Learned estimates of DFT results for known or invented materials (not simulated directly).

Calculations on LiBa2NSe in P4/mmm with ML-r²SCAN + SOC yield a SOC-induced spin-splitting parameter α (conduction band) of 0.0000 eV Å. Calculations on monoclinic SnK2I2Cl4 in C2/c with ML-r²SCAN + SOC yield a SOC-induced spin-splitting parameter α (conduction band) of 0.0000 eV Å. Calculations on rhombohedral AgLiGe2Cl6 in R3 with ML-r²SCAN + SOC yield a SOC-induced spin-splitting parameter α (conduction band) of 0.2266 eV Å. Calculations on rhombohedral MgNaFr3Cl6 in R-3c with ML-r²SCAN + SOC yield a SOC-induced spin-splitting parameter α (conduction band) of 0.0000 eV Å. Calculations on tetragonal BaSiSn2PbS7 in P4/n with ML-r²SCAN + SOC yield a SOC-induced spin-splitting parameter α (conduction band) of 0.0000 eV Å. Calculations on monoclinic Cu5H8ClN3 in C2/m with ML-r²SCAN + SOC yield a SOC-induced spin-splitting parameter α (conduction band) of 0.0000 eV Å. Calculations on monoclinic C6H14N4O4Se in C2/c with ML-r²SCAN + SOC yield a SOC-induced spin-splitting parameter α (conduction band) of 0.0000 eV Å. With ML-r²SCAN + SOC, we obtain for monoclinic C5H5Br3GaN in P2_1/c a SOC-induced spin-splitting parameter α (conduction band) of 0.0000 eV Å. With ML-r²SCAN + SOC, we obtain for triclinic C13H14N4O4 in P-1 a SOC-induced spin-splitting parameter α (conduction band) of 0.0000 eV Å. With ML-r²SCAN + SOC, we obtain for tetragonal Fe2IBrF2 in P4mm a SOC-induced spin-splitting parameter α (conduction band) of 0.1236 eV Å. Calculations on monoclinic C2HO2Br3 in P2_1/c with ML-r²SCAN + SOC yield a SOC-induced spin-splitting parameter α (conduction band) of 0.0000 eV Å. Calculations on rhombohedral In14Sc7ThRb7Cl44 in R-3 with ML-r²SCAN + SOC yield a SOC-induced spin-splitting parameter α (conduction band) of 0.0000 eV Å. With ML-r²SCAN + SOC, we obtain for monoclinic YLaCs2S4 in P2/m a SOC-induced spin-splitting parameter α (conduction band) of 0.0000 eV Å. Calculations on cubic RhTiLiGe in F-43m with ML-r²SCAN + SOC yield a SOC-induced spin-splitting parameter α (conduction band) of 0.0533 eV Å. With ML-r²SCAN + SOC, we obtain for rhombohedral PdK2I2Br2F2 in R3 a SOC-induced spin-splitting parameter α (conduction band) of 0.2172 eV Å. Calculations on C2H8CaS8O6 in Fmmm with ML-r²SCAN + SOC yield a SOC-induced spin-splitting parameter α (conduction band) of 0.0000 eV Å. With ML-r²SCAN + SOC, we obtain for Fr6K8Ag5Br19 in Aem2 a SOC-induced spin-splitting parameter α (conduction band) of 0.0735 eV Å. With ML-r²SCAN + SOC, we obtain for rhombohedral HfMg8Si7F48 in R-3 a SOC-induced spin-splitting parameter α (conduction band) of 0.0000 eV Å. With ML-r²SCAN + SOC, we obtain for orthorhombic Mg3Rb2S4 in Ibam a SOC-induced spin-splitting parameter α (conduction band) of 0.0000 eV Å. Calculations on tetragonal AuNa3Br2 in I4/mmm with ML-r²SCAN + SOC yield a SOC-induced spin-splitting parameter α (conduction band) of 0.0000 eV Å. With ML-r²SCAN + SOC, we obtain for orthorhombic Zr2MoO12P2 in Pbcn a SOC-induced spin-splitting parameter α (conduction band) of 0.0000 eV Å. Calculations on monoclinic Rh2Ba6AsBr3 in C2/m with ML-r²SCAN + SOC yield a SOC-induced spin-splitting parameter α (conduction band) of 0.0000 eV Å. Calculations on monoclinic In31GdO48 in P2 with ML-r²SCAN + SOC yield a SOC-induced spin-splitting parameter α (conduction band) of 0.0437 eV Å. With ML-r²SCAN + SOC, we obtain for orthorhombic Al3Na8CsP6 in Pnma a SOC-induced spin-splitting parameter α (conduction band) of 0.0000 eV Å. Calculations on KTl3Br4 in Cmmm with ML-r²SCAN + SOC yield a SOC-induced spin-splitting parameter α (conduction band) of 0.0000 eV Å. Calculations on CdBr2 in R-3m with ML-r²SCAN + SOC yield a SOC-induced spin-splitting parameter α (conduction band) of 0.0000 eV Å. With ML-r²SCAN + SOC, we obtain for orthorhombic ordered Rb1.5Cs0.5O in Pnma a SOC-induced spin-splitting parameter α (conduction band) of 0.0000 eV Å. With ML-r²SCAN + SOC, we obtain for Sr2IBr3 in P-3m1 a SOC-induced spin-splitting parameter α (conduction band) of 0.0000 eV Å. Calculations on orthorhombic ordered SrSe0.5Te0.5 in Cmcm with ML-r²SCAN + SOC yield a SOC-induced spin-splitting parameter α (conduction band) of 0.0000 eV Å. With ML-r²SCAN + SOC, we obtain for tetragonal BaGeTe2 in P4/mmm a SOC-induced spin-splitting parameter α (conduction band) of 0.0000 eV Å. With ML-r²SCAN + SOC, we obtain for monoclinic Si12H14Cl2I4N2Pb in P2_1/c a SOC-induced spin-splitting parameter α (conduction band) of 0.0000 eV Å. Calculations on C12H10Br4Hg2Se4 in P-1 with ML-r²SCAN + SOC yield a SOC-induced spin-splitting parameter α (conduction band) of 0.0000 eV Å.